WSc₃O₆F₃ in P6₃/m was studied in ML-r2SCAN shifted to the HSE06 gap, where its birefringence at 589 nm equals 0.10.
Within ML-DFT-r2SCAN, AgCo₂HfF₈ (silver cobalt hafnium fluoride) in P1̄ is found to have a predicted least direct gap slope with log volume of -0.2 eV.
Within ML-DFT-r2SCAN, CrNi₂GeAs₃Ru₇ in P4/mbm is found to have a unscreened plasma energy of free electrons of 3.0 eV.
Within ML-DFT-r2SCAN, TbPtAu in P-62m is found to have a highest plasma frequency of 4.1 eV.
Within ML-DFT-r2SCAN, beryllium selenate in Pnma (at 300 K) is found to have a median lifetime (heat carriers) of 9 ps.
Within ML-DFT-r2SCAN, the Mo-Pd-Au compound MoPd₅Au₄ in P4/mmm is found to have a Poisson ratio of 0.37.
the Sc-V-Pt compound Sc₃V₂Pt₂ in P4/mmm was studied in ML-DFT-r2SCAN, where its unscreened plasma energy of free electrons equals 2.7 eV.
Within ML-r2SCAN+D4, Ba₂InPaS₆ (barium indium protactinium sulfide) in P2₁/c is found to have a net moment of 0.00 μB per atom.